Surrogate-model predictions

- orthorhombic BiInO₃ (010)/monoclinic As₂S₃ (010) junction: estimated r²SCAN+rVV10 work per unit area to separate the interface into two free surfaces 0.5 J/m²
- rhombohedral NaRhO₂ (0001)/orthorhombic NdGaO₃ (110) junction: estimated r²SCAN+rVV10 work per unit area to separate the interface into two free surfaces 1.4 J/m²
- hexagonal Ti₃SiC₂ (101̄2)/hexagonal Ti (101̄0) junction: estimated r²SCAN+rVV10 work per unit area to separate the interface into two free surfaces 4.5 J/m²
- cubic Li (100)/tetragonal CoSn₂ (110) junction: estimated r²SCAN+rVV10 work per unit area to separate the interface into two free surfaces 1.9 J/m²
- cubic YPt₃ (110)/tetragonal Ba₄Sb₂O (001) junction: estimated r²SCAN+rVV10 (remark: this method failed a lab check: work of separation) work per unit area to separate the interface into two free surfaces 2 J/m²
- cubic Cs (110)/hexagonal NbAu₂ (112̄0) junction: estimated r²SCAN+rVV10 work per unit area to separate the interface into two free surfaces 1.2 J/m²
- cubic K₂PdCl₆ (110)/trigonal CaMg₂N₂ (0001) junction: estimated r²SCAN+rVV10 work per unit area to separate the interface into two free surfaces 1.2 J/m²
- cubic ErMg (110)/cubic TiNiSn (110) junction: estimated r²SCAN+rVV10 (remark: this method failed a lab check: work of separation) work per unit area to separate the interface into two free surfaces 2.9 J/m²